According to ML-r²SCAN, HfNbC2 (P4/mmm) has a lattice vibrational free energy at 200 K of 58.4 meV/atom.

At the ML-r²SCAN level, Sr3Ca2O3S4 (Pbam) shows a lattice vibrational free energy at 200 K of 24.4 meV/atom.

According to ML-r²SCAN, SrHoO(BO3) (#62) has a lattice vibrational free energy at 200 K of 67.9 meV/atom.

According to ML-r²SCAN, Y2AgAuO4 (#187) has a lattice vibrational free energy at 200 K of 31.7 meV/atom.

According to ML-r²SCAN, Ca2LaTi2N5 (I4/mmm) has a lattice vibrational free energy at 200 K of 51.3 meV/atom.

According to ML-r²SCAN+rVV10, KAlBr4 (#52) has a lattice vibrational free energy at 200 K of -13.6 meV/atom.

At the ML-r²SCAN+rVV10 level, Rb2KAg3Bi2 (#166) shows a lattice vibrational free energy at 200 K of -37.3 meV/atom.

At the ML-r²SCAN+rVV10 level, MgP2Se2Te2 (R-3m) shows a lattice vibrational free energy at 200 K of 2.5 meV/atom.

At the ML-r²SCAN+rVV10 level, ZnInAlTeSe3 (#1) shows a lattice vibrational free energy at 200 K of 0.8 meV/atom.

According to ML-r²SCAN+U, BiCrO3 (#62) has a lattice vibrational free energy at 200 K of 43.9 meV/atom.

According to ML-r²SCAN, K2PtF6 (P-3m1) has a lattice vibrational free energy at 200 K of 26.5 meV/atom.

At the ML-r²SCAN level, KYRuH6 (#216) shows a lattice vibrational free energy at 200 K of 137.7 meV/atom.